Estimates, from a fitted model

# ML-estimated band gap [eV]; ML-estimated heat of formation [eV/atom]; ML-estimated Young modulus [GPa]; ML-estimated modulus of compression [GPa]; ML-estimated melting point [kelvins]
Hg2SnCaF10, 4.9 -2.51 51 60 820
Rb2Sn3Fe2Te10, 0.56 -0.43 22.8 16.7 830
N0.4Si0.6, 2.3 -0.54 242 128 1600
CsSb2WNO11, 3.4 -1.55 80 58 1000
W4Fe2O7, 0.76 -1.53 179 197 1800
Na2Zn(RuSe3)2, 0.8 -0.64 46.4 42.3 1000
Si15Cu, 0.77 0.01 137 92 1200
InP0.77Sb0.23, 0.9 -0.28 76 63 1100
MgSb2MoO7, 3.4 -1.97 63 42.0 1100
Na2Si1.92Sn0.08Hg3S8, 2.8 -0.72 35.7 31.6 920
Ce4Fe(SbSe5)2 (space group Pbcm), 0.78 -1.43 64 57 1400
Ag14K2O14Zr3 (space group Immm), 2.0 -1.26 56 78 1100
PdHg2Tl2F8, 2.7 -1.66 32.8 44.9 690
MgKN, 1.8 -0.45 81 55 1200
Sr3GeTe, 0.9 -1.11 46.8 33.4 1600
SiRuO4, 1.4 -2.05 226 158 1500